{"compound": "(001) monoclinic Ga₂₄HfGe₅O₄₈ surface", "space_group": "P2/m", "method": "ML-DFT-r2SCAN", "ionization potential [eV]": 7.75}